Estimates, from a fitted model

Columns: ML-estimated static dielectric constant ε(0); ML-estimated highest zone-center phonon frequency [cm⁻¹]; ML-estimated band gap [electron-volts]; ML-estimated modulus of rigidity [GPa]; ML-estimated room-temperature thermal conductivity [W/m·K]
Eu2P3H3O9, 6.5, 1848, 3.20, 24, 2.41
Sb2S1.1Se1.9, 89, 275, 1.29, 16, 0.99
Ca9Ce2Ge12O36, 11.7, 887, 4.73, 43, 2.64
Ca0.28Sr0.72MnO3, 40.0, 702, 1.72, 90, 2.23
AgGdO2 (P63/mmc), 10.9, 592, 3.66, 31, 4.59
ZnMn3O6, 12.8, 704, 1.67, 55, 3.39
Ti0.28PbPt0.72O3, 55, 711, 1.84, 39, 1.80
Sr10O(PO4)6, 14.0, 1072, 7.23, 47, 2.45
PbI2O6, 18.0, 756, 3.76, 17, 1.06
SrW(AsS4)2, 13.4, 481, 1.92, 13, 1.07
Sr2GdNbY0.0006Ce0.0154O6.032, 31.8, 766, 3.97, 67, 2.17
Co2Sn2O7, 13.2, 739, 1.90, 100, 10.6
Zr0.04Ti0.96CdO3, 46.7, 720, 3.63, 65, 2.89
K2Er2Al2AsO10, 10.5, 896, 5.28, 50, 1.88
MgSi6Bi8CO27, 19.1, 1151, 4.23, 46, 1.95
Ba1.92Nd0.038Gd0.002Ce0.04MgGe2O7, 8.8, 870, 5.16, 37, 2.04
Ba2.48La0.52Cu3O7.1, 19.7, 590, 1.07, 52, 2.26
HYbNb2O7, 24.0, 1584, 3.64, 65, 2.24
Zr3PtS8, 18.9, 357, 1.43, 26, 8.2
H5Nb3S10, 12.5, 1923, 1.78, 12, 2.22
Eu0.97Ba0.03O, 30.2, 231, 1.12, 56, 2.33
Ag3Zn3Se8S4As3, 11.7, 353, 1.67, 17, 0.56
KHoBr4, 6.8, 197, 5.07, 7.1, 0.79
Sn0.95Pd0.05F4 (#139), 7.3, 698, 4.33, 31, 3.95
Sr3PN, 36.1, 358, 1.31, 40, 2.09
SrTi0.87Zr0.13O3, 269, 705, 3.24, 100, 5.7
CsF3Zn, 8.3, 415, 7.74, 23, 2.01
AgSSb, 15.4, 330, 1.00, 12, 0.77
Ca2FeScO5, 16.9, 724, 2.19, 59, 5.8
Si3SnO8, 6.7, 1129, 5.88, 60, 7.0
Na2Cr2PbS8, 12.8, 470, 1.30, 14, 1.05
GdLaO3, 28.3, 579, 5.60, 65, 2.12